Estimated by a model fitted to DFT

estimated r2SCAN+rVV10 run on YAg (110) (Pm-3m)/InGaSb2 (112) (P-4m2) [zincblende (110)] junction (remark: this method failed a lab check: work of separation) finished: separation work = 1.76 J/m²
estimated r2SCAN+rVV10 run on PrMg (100) (Pm-3m)/scandium diboride (10-11) (P6/mmm) junction finished: separation work = 2.22 J/m²
estimated r2SCAN+rVV10 run on osmium (0001) (P6_3/mmc)/molybdenum disilicide (110) (I4/mmm) junction finished: separation work = 5.1 J/m²
estimated r2SCAN+rVV10 run on silver selenate (011) (Fddd)/strontium fluoride (110) (Fm-3m) junction finished: separation work = 0.8 J/m²